the AgErGe (11-21) surface in P-62m, hexagonal was studied in an ML model of the study of adsorption in HSE06+D4 (starting from r2SCAN's structures), where its HSE06-D4 adsorption energy of OH equals -2.11 eV. CaY2Be2P4ON10 in Cmm2 was studied in ML-HSE06 hybrid DFT, where its high-frequency dielectric constant ε∞ equals 4.42. Pd5TlSb in P4/mmm was studied in ML-r2SCAN meta-GGA, where its bulk resistivity at room temperature equals 10.2 micro-ohm cm. Within ML-r2SCAN+U+rVV10, GeMgSb2 in P21, monoclinic is found to have a hole effective mass of 0.40 mₑ. P4/nmm BaHI(001) on I41/amd TiO2(112) was studied in ML-r2SCAN+rVV10 with HSE06 band edges, where its valence-band offset (BaHI minus TiO2) equals 2.39 eV. the Ca4F4In2MoO8 (010) surface in Pnma, orthorhombic (from the bulk band edges) was studied in ML-HSE06 hybrid DFT, where its valence band maximum below the vacuum level equals 7.36 eV. Ce3Tl5 in Cmcm, orthorhombic was studied in ML-r2SCAN meta-GGA, where its predicted band-gap energy equals 0.00 eV. a-Se49S19Ga17As15 was studied in an ML model of a learned potential, where its density (d) equals 4.04 g cm⁻³. Within ML-r2SCAN+rVV10, AgCCa3 in Fmm2, orthorhombic is found to have an elastic shear modulus of 17.0 GPa. Within ML-r2SCAN+rVV10, the AgF2NbO5W (010) surface in Pmn21, orthorhombic is found to have a valence band maximum below the vacuum level of 6.91 eV. the K8Pt18Ta9 (40-1) surface in C2/m, monoclinic was studied in ML-r2SCAN meta-GGA, where its γ_surf equals 0.60 J/m^2. B on the C site in B4C3 in R-3m, rhombohedral (in the growth that favours it most) was studied in ML-r2SCAN with HSE06 band edges (remark: further charges may be stable), where its defect formation energy E^f for a mid-gap Fermi level equals 0.47 eV. Within ML-r2SCAN meta-GGA, a neutral vacant Zn site in SnZn2 in Fm-3m, cubic (Zn-rich) is found to have a ΔEf of 0.12 eV. Within ML-r2SCAN meta-GGA, a neutral N vacancy in Mo3NH2 in P-6m2 (N-rich) is found to have a ΔEf of 1.78 eV. a Zn0.3125Cd0.6875Se/Zn0.375Cd0.25Mg0.375Se0.9375Te0.0625 heterostructure on a (110) InP substrate was studied in ML-HSE06 + spin-orbit coupling (remark: this method failed a lab check), where its valence-band offset (Zn0.3125Cd0.6875Se minus Zn0.375Cd0.25Mg0.375Se0.9375Te0.0625) equals 0.20 eV. Within ML-r2SCAN+rVV10, AcS2Tl in P63/mmc, hexagonal is found to have a predicted band-gap energy of 2.34 eV. Within ML-r2SCAN+U, LiMgVO4 in R-3 (at 300 K) is found to have a κL (isotopically pure) of 6.4 W/(m K). O migration by the vacancy mechanism in NiAsO4 in C2/c (charge: -2, path: the easiest) was studied in ML-r2SCAN+U on a learned potential's paths, where its barrier height for migration equals 1.02 eV. a-Si0.89B0.06Ca0.05O0.07N1.24 was studied in ML-r2SCAN+rVV10 (remark: a learned potential made the glass), where its mass per unit volume equals 2.97 g cm⁻³. a-Ta2O5-TiO2-SiO2 (molar ratio 37.9:40:22.1) was studied in ML-r2SCAN meta-GGA (remark: a learned potential made the glass), where its static relative permittivity εr equals 16.9. Within ML-r2SCAN meta-GGA, O5V2 in P21/c, monoclinic is found to have a ΔEf of -2.43 eV/atom. Within ML-r2SCAN meta-GGA, the Ca2P2Zn (10-10) surface in P63/mmc, hexagonal is found to have a valence band maximum below the vacuum level of 3.48 eV. NbSn2 on ZnS(110) was studied in ML-r2SCAN meta-GGA, where its interfacial energy σ equals 0.86 J/m^2. Within ML-r2SCAN+U, NaFeF3 in Pnma (remark: without LO-TO splitting) is found to have a highest phonon wavenumber at q = 0 (without LO–TO splitting) of 492 1/cm.